1. V8CuMg7O16 (P-1): ML-HSE06 predicted band gap 1.70 eV
2. amorphous Si59Al23P18 oxide: ML-r2SCAN+rVV10 (remark: a learned potential made the glass) density 2.32 g/cm³
3. Si14H17ClO5 (P2_1): ML-HSE06 predicted band gap 3.97 eV
4. cubic ScNi2 (100) on top of orthorhombic LaRhO3 (110): ML-r2SCAN+rVV10 with HSE06 band edges (remark: this method failed a lab check) electron barrier 0.64 eV
5. AlLiSe2 (110) surface (Pmc2_1): ML-r2SCAN+rVV10 surface energy 0.49 J/m²
6. Rh2Ru7Sn2Mg (I4_1/amd): ML-r²SCAN energy of formation -0.03 eV per atom
7. ZnHg2Te3 (Cmc2_1), mercury interstitial, in the growth that favours it most: ML-r2SCAN with HSE06 band edges (remark: further charges may be stable) formation energy with Fermi level in mid gap 1.17 eV
8. W3SnHfAc2Cl12 (P-1): ML-r2SCAN+rVV10 predicted band gap 2.17 eV